Surrogate-model predictions

| Formula | Method | Remark | Result |
|---|---|---|---|
| Im-3m W (110) deposited on C2/m TaAs2 (10-1) | surrogate r²SCAN+rVV10 | - | work of interfacial separation 3 J/m^2 |
| P21/m TaSe3 (10-1) deposited on P63/mmc AuSn (10-11) | surrogate r²SCAN+rVV10 | - | work of interfacial separation 0.5 J/m^2 |
| Fm-3m ThSe(100) on Fdd2 Ba3P4(100) | surrogate r²SCAN+rVV10 | this method failed a lab check: work of separation | work of interfacial separation 0.98 J/m^2 |
| Fm-3m YSe(100) on Fm-3m Ag(111) | surrogate r²SCAN+rVV10 | - | work of interfacial separation 1.24 J/m^2 |
| Pnma PdSi (011) deposited on P2/c YTaO4 (001) | surrogate r²SCAN+rVV10 | this method failed a lab check: work of separation | work of interfacial separation 1.22 J/m^2 |
| Fm-3m ZrN(100) on Fm-3m NbC(100) | surrogate r²SCAN+rVV10 | - | work of interfacial separation 3.52 J/m^2 |
| P213 RhSi (110) deposited on Pm-3m FeCo (110) | surrogate r²SCAN+rVV10 | - | work of interfacial separation 3.85 J/m^2 |
| I4/mmm In (110) deposited on Pmmn Cu3Al (001) | surrogate r²SCAN+rVV10 | - | work of interfacial separation 1.91 J/m^2 |
| Im-3m V (100) deposited on Fd-3m LuRh2 (110) | surrogate r²SCAN+rVV10 | - | work of interfacial separation 4.88 J/m^2 |
| P63/mmc Ti2AlN (0001) deposited on P-3m1 BaMg2Bi2 (0001) | surrogate r²SCAN+rVV10 | this method failed a lab check: work of separation | work of interfacial separation 2.21 J/m^2 |
| C2/c Ta6S(001) on Fm-3m Au(110) | surrogate r²SCAN+rVV10 | - | work of interfacial separation 4.48 J/m^2 |
| R-3m RbPrSe2(10-11) on I-42d CdSiAs2(110) | surrogate r²SCAN+rVV10 | - | work of interfacial separation 0.32 J/m^2 |
| Al-terminated γ-LiAlO2-type LiAlO2 (101) with a Ba (110) overlayer | surrogate r²SCAN+rVV10 | this method failed a lab check: a work of adhesion's change between two substrates | work of separation (WoS) 1.63 J/m^2 |
| Pmn21 Cu3AsS4 (010) deposited on R-3m CuRhO2 (01-12) | surrogate r²SCAN+rVV10 | - | work of interfacial separation 1.46 J/m^2 |
| I4/mcm Ta2Si (112) deposited on C2/m TaAs2 (10-1) | surrogate r²SCAN+rVV10 | - | work of interfacial separation 2.9 J/m^2 |
| I4/mcm Mo5Ge3 (101) deposited on P21/c MoO2 (10-1) | surrogate r²SCAN+rVV10 | - | work of interfacial separation 2.49 J/m^2 |
| Pm-3m MgAu(110) on P63/mmc Cd(0001) | surrogate r²SCAN+rVV10 | - | work of interfacial separation 1.35 J/m^2 |
| I4/mcm Fe2B (101) deposited on I4/mmm HfH2 (112) | surrogate r²SCAN+rVV10 | - | work of interfacial separation 3.69 J/m^2 |
| F-43m Li2AgSb (110) deposited on Pnma SrSnO3 (001) | surrogate r²SCAN+rVV10 | - | work of interfacial separation 1.18 J/m^2 |
| R3m InSe (0001) deposited on P63/mmc SrIn2P2 (0001) | surrogate r²SCAN+rVV10 | - | work of interfacial separation 0.71 J/m^2 |
| I4/mmm Na2HgO2 (110) deposited on Im-3 IrSb3 (110) | surrogate r²SCAN+rVV10 | - | work of interfacial separation 0.78 J/m^2 |
| Si-terminated FeSi-type CoSi (111) with a Cu3Au (111) overlayer | surrogate r²SCAN+rVV10 | this method has passed no lab check, and failed one on pairs that react | work of separation (WoS) 3.02 J/m^2 |
| Im-3m Li (100) deposited on R-3m Ba2NF (10-14) | surrogate r²SCAN+rVV10 | this method failed a lab check: work of separation | work of interfacial separation 0.72 J/m^2 |
| Al3Sc(111) on Si-ended Mo3Si(110) (A15 structure) | surrogate r²SCAN+rVV10 | this method has passed no lab check, and failed one on pairs that react | work of separation (WoS) 2.74 J/m^2 |
| SrO-terminated cubic perovskite-type SrTiO3 (001) with a Sc (0001) overlayer | surrogate r²SCAN+rVV10 | this method failed a lab check: a work of adhesion's change between two substrates | work of separation (WoS) 1.67 J/m^2 |
| Pm-3m YAg(111) on P42/nmc ZrO2(100) | surrogate r²SCAN+rVV10 | this method failed a lab check: work of separation | work of interfacial separation 1.82 J/m^2 |
| R-3 La4Ti3O12 (01-12) deposited on Fddd RuGa2 (001) | surrogate r²SCAN+rVV10 | - | work of interfacial separation 1.14 J/m^2 |
| P6/mmm YSi2 (10-10) deposited on C2/c Cu6Sn5 (110) | surrogate r²SCAN+rVV10 | - | work of interfacial separation 1.79 J/m^2 |
| P63/mmc Er (10-10) deposited on Fm-3m NdTe (100) | surrogate r²SCAN+rVV10 | - | work of interfacial separation 1.52 J/m^2 |
| Pm-3m ThTe (110) deposited on Cmc21 Bi2SiO5 (100) | surrogate r²SCAN+rVV10 | this method failed a lab check: work of separation | work of interfacial separation 3.37 J/m^2 |
| P6/mmm YCu5 (10-10) deposited on I4/mmm ZrH2 (101) | surrogate r²SCAN+rVV10 | - | work of interfacial separation 2.25 J/m^2 |
| Sn(100) on TaB(111) (CrB structure) | surrogate r²SCAN+rVV10 | this method has passed no lab check, and failed one on pairs that react | work of separation (WoS) 2.31 J/m^2 |